Surrogate-model predictions

ML-HSE06 predicts that a nearest-neighbor pair of tellurium on the oxygen site and an aluminum atom occupying a germanium site in quartz-type GeO2 has a binding energy associated with Al_Ge(-1) + Te_O(0) → Al_Ge–Te_O(-1) of 0.22 eV.
surrogate HSE06 gives C on Hf's site next to Lu on Hf's site in monoclinic HfO2 (space group P21/c) a binding energy with pair and constituents neutral of 1.08 eV.
estimated HSE06 predicts that In occupying one Zr site directly beside one Cl atom in an interstitial position in monoclinic ZrO2 has a defect-pair binding energy for In_Zr(0) + Cl_i(+2) → In_Zr–Cl_i(+2) of 1.09 eV.
estimated HSE06 gives the Se_C-C_i complex in 4H-SiC (space group P63mc) a binding energy of the +1 complex of 1.11 eV.
ML-HSE06 gives Fe on Al's site next to interstitial Mn in wurtzite AlN a E_B (neutral) of 1.44 eV.
ML-estimated HSE06 gives a vacancy on the In sublattice immediately neighbouring Al occupying one In site in InGaZnO4 (space group P2/m) (an ordered alloy) a binding energy (positive if they attract) (Al_In(0) + v_In(-3) → Al_In–v_In(-3)) of 0.2 eV.
ML-estimated HSE06 gives the Be_In-Li_i complex in c-In2O3 a defect-pair binding energy for Be_In(-1) + Li_i(+1) → Be_In–Li_i(0) of 0.98 eV.
surrogate HSE06 gives a complex of a C_O substitution and a F_i interstitial in β-Ga2O3 a binding energy of the +4 complex of 1.59 eV.
ML-HSE06 predicts that Ge on Si's site next to Li on Si's site in zircon (ZrSiO4) has an association energy for Ge_Si(0) + Li_Si(-1) → Ge_Si–Li_Si(-1) of 0.18 eV.
surrogate HSE06 predicts that the As_In-Te_P complex in zinc-blende InP has a binding energy for all-neutral constituents of 0.62 eV.
ML-predicted HSE06 gives the Ba_Mo-Re_Mo complex in bulk 2H-MoS2 a complex binding energy for total charge 0 of 0.73 eV.
surrogate HSE06 predicts that Mo substituting for Ga paired with substitutional Te on the N sublattice in wurtzite GaN has a defect-pair binding energy for Mo_Ga(+3) + Te_N(+1) → Mo_Ga–Te_N(+4) of -1.38 eV.